Estimated by a model fitted to DFT

## film of YN(100) on AlN(10-10)
ML-r2SCAN+rVV10 results
work of separation: 1.71 J/m²

## R-3m CuRhO2(10-14) on Cmc21 Ag2GeS3(100)
ML-r2SCAN+rVV10 results
work of separation: 0.89 J/m²

## rutile-structured SnO2(101)–K(110) interface
ML-r2SCAN+rVV10 results
remark: this method failed a lab check: a work of adhesion's change between two substrates
work of separation: 1.76 J/m²

## film of HfMo2(100) on Ni3Si(100)
ML-r2SCAN+rVV10 results
work of separation: 5.09 J/m²